InAs(110) (F-43m) on a NaF(100) (Fm-3m) substrate
functional: ML-r2SCAN+rVV10 with HSE06 band edges
VBM of InAs relative to NaF: 4.7 eV

Ba3Sc4O9 [R-3m], Zr on Sc's site
functional: ML-DD-RSH-CAM
remark: further charges may be stable
(0/−1) acceptor level above the valence band: 5.6 eV

Ca<sub>2</sub>FeOsO<sub>6</sub> [Cmc2<sub>1</sub>], temperature: 300
functional: ML-r2SCAN+rVV10
isotropic average of the lattice thermal conductivity tensor at 300 K without isotopic disorder (phonon Boltzmann equation, r2SCAN meta-GGA): 5 W/mK

CsPbVO4 [I41/amd, No. 141]
functional: ML-r2SCAN meta-GGA
static dielectric constant: 20